Estimates, from a fitted model

ML-estimated hardness [GPa]:
Ga-Fe-Co compound Ga3Fe3Co2: 5.1
Ta0.7Ti0.3C: 28.2
Hf-Ni-Sn compound Hf2.4Ni2Sn0.6: 9.9
LaSrAgSTe2: 1.91
strontium rhodium boride (SrRh12B6): 10.7
PbSc2Te2S2: 1.87
gallium iron boride (GaFe2B2): 8.7
Cu3BiTe3: 1.67
manganese arsenide (MnAs2) (space group Pa-3, No. 205): 5.1
V5GeB2: 17.5
Ti0.09Al0.91N: 18.2
HoAsS: 3.34
ZrTiNbPdO: 7.8
Zn5SiS3O16: 4.83
MoTiZr: 3.66
GeAu5: 1.94
lanthanum europium oxide (La5Eu3O12): 7.2
Mn-In-Al compound Mn2.5InAl0.5 (space group P-43m, No. 215): 4.74
lanthanum lithium germanide (La2LiGe6): 3.79
Cs5I2Cl7: 0.430
K4Ce2SnAs2S10: 1.46
hafnium aluminum carbide (Hf4AlC3): 8.3
Ca5I3O12F: 3.29
EuLaAgS3: 1.80